Surrogate-model predictions

[ML-r²SCAN+rVV10] P4/mbm V3B2(100) on Pm-3m CsCl(110) (remark: this method failed a lab check: work of separation): work of separation = 1.12 J/m²
[ML-r²SCAN+rVV10] Pd(111) grown on Cu3TaS4(110) (remark: this method failed a lab check: work of separation): work of separation = 1.37 J/m²
[ML-r²SCAN+rVV10] Pnma LaLuO3(100) on Pm-3m CsPbCl3(110): work of separation = 0.79 J/m²
[ML-r²SCAN+rVV10] ScPt(110) grown on MgTe2(110) (remark: this method failed a lab check: work of separation): work of separation = 1.67 J/m²
[ML-r²SCAN+rVV10] C2221 Y3TaO7(100) on Cmc21 BaZnF4(010): work of separation = 1.16 J/m²
[ML-r²SCAN+rVV10] Fm-3m Co2MnSi(110) on Fm-3m ErAs(100): work of separation = 2.08 J/m²
[ML-r²SCAN+rVV10] HoTl(100) grown on CoS2(100): work of separation = 4.2 J/m²
[ML-r²SCAN+rVV10] Ge(111) grown on CaMg2Bi2(0001): work of separation = 1.16 J/m²
[ML-r²SCAN+rVV10] Bi(0001) on B-terminated MgB2(0001) (remark: this method has passed no lab check, and failed one on pairs that react): work of separation = 1.38 J/m²
[ML-r²SCAN+rVV10] PtSi(101) grown on W2B(101): work of separation = 3.85 J/m²
[ML-r²SCAN+rVV10] Ga(100) grown on Ru7B3(0001): work of separation = 4.04 J/m²
[ML-r²SCAN+rVV10] Ca2Si(011) grown on NdAlO3(10-14): work of separation = 1.31 J/m²
[ML-r²SCAN+rVV10] Fd-3m YIr2(111) on I4/mmm Pt2Si(101): work of separation = 3.24 J/m²
[ML-r²SCAN+rVV10] Sc5Si3(10-10) grown on SrNbO3(100): work of separation = 2.24 J/m²
[ML-r²SCAN+rVV10] NbSb2(001) grown on Sc4C3(110) (remark: this method failed a lab check: work of separation): work of separation = 2.49 J/m²
[ML-r²SCAN+rVV10] RuO2(110) grown on DyH2(110): work of separation = 3.4 J/m²